# Predictions of a model fitted to DFT (not calculations)

P-4m2 AlGaAs2 (100) [zincblende (110)]/Fd-3m C (111) interface | ML-r2SCAN+rVV10 with HSE06 band edges | valence offset (film less substrate) 0.15 eV
NaLiHgO2 [Cccm] | ML-DFT (r2SCAN) | estimated band gap 2.49 eV
cubic Nb4Rb3O12 [Im-3m], neutral missing oxygen atom, O-rich | ML-DFT (r2SCAN) | formation energy -0.30 eV
amorphous Sn14Ge75S11 | ML-r2SCAN with HSE06's shift (remark: a learned potential made the glass; this method failed a lab check) | estimated Tauc gap 0.30 eV
monoclinic ScAg3Y2Te6 [C2/m] | ML-DFT (r2SCAN) | shear modulus 17.3 GPa
orthorhombic NiPrN2 [Amm2], Ni–Pr antisite pair, charge: 0 | ML-DFT (r2SCAN) | energy to exchange two nearby atoms 5.62 eV
AlCdGa6SiN9 [R3m] | ML-r2SCAN+rVV10 | mean lattice thermal conductivity with one isotope of each element at 300 K by the Boltzmann equation in r2SCAN 67 W/(m K)
non-crystalline SiC:H (40 at.% Si, 51 at.% C and 9 at.% H, 2.204 g/cm3) | ML-r2SCAN+rVV10 (remark: a learned potential made the glass) | Young's modulus 174 GPa
NiTi11O24 [C222] | ML-r2SCAN+U | estimated band gap 1.18 eV
trigonal Zn2CaN2 (10-11) surface [P-3m1], from the bulk band edges | ML-hybrid DFT (HSE06) | ionization potential 3.63 eV
rhombohedral HgCdGeS3 [R-3c], at 300 K | ML-DFT (r2SCAN) | isotopically pure lattice thermal conductivity 0.76 W/(m K)
hexagonal barium nickelate (BaNiO3) [P6_3/mmc], nickel-site iron | ML-r2SCAN with HSE06 band edges (remark: further charges may be stable) | transition level above valence band (0/-1) 2.37 eV